1. CuZn37PtInTe40 [Pm]: ML-r2SCAN+rVV10 predicted E_gap 0.14 eV